Cs3Sr3Li3I8Br4 (space group C2/m, No. 12) by ML-r2SCAN+SOC → r2SCAN gap with SOC 4.2 eV
AuMgS2 (space group P63/mmc) by ML-DFT (r2SCAN) → elastic stiffness constant C33 249 GPa